Surrogate-model predictions

estimated r²SCAN+rVV10 run on Pnma IrGe(011) on P3221 SiO2(10-10) (remark: this method failed a lab check: work of separation) finished: work of separation per unit area = 1.8 J m⁻²
estimated r²SCAN+rVV10 run on hexagonal nickel arsenide (10-11) with an α-Ti₃SiC₂(0001) overlayer finished: work of separation per unit area = 4.5 J m⁻²
estimated r²SCAN+rVV10 run on Fd-3m LuIr2(100) on Fd-3m HfW2(100) finished: work of separation per unit area = 6.6 J m⁻²
estimated r²SCAN+rVV10 run on γ-Ni(100) with a fcc copper(111) overlayer finished: work of separation per unit area = 3.9 J m⁻²
estimated r²SCAN+rVV10 run on La(111) on ZnTiO3(0001) (ilmenite structure) (remark: this method failed a lab check: a work of adhesion's change between two substrates) finished: interface separation energy = 2.2 J m⁻²
estimated r²SCAN+rVV10 run on rhombohedral diyttrium carbide (0001) with a B2 PrCd(111) overlayer finished: work of separation per unit area = 1.7 J m⁻²
estimated r²SCAN+rVV10 run on P63/mmc PtSn(10-10) on Pca21 CoAsS(010) (remark: this method failed a lab check: work of separation) finished: work of separation per unit area = 0.9 J m⁻²
estimated r²SCAN+rVV10 run on Cmc21 Bi2GeO5(100) on Cmc21 SrBi2Ta2O9(100) finished: work of separation per unit area = 2.3 J m⁻²